Surrogate-model predictions for materials that may not exist (not calculations):

With ML-r2SCAN+rVV10 with HSE06 band edges, we obtain for Ba$_{3}$In$_{2}$O$_{6}$(001)/ZnO(11$\bar{2}$0), fit 2 a VBO (Ba$_{3}$In$_{2}$O$_{6}$ relative to ZnO) of 0.15 eV.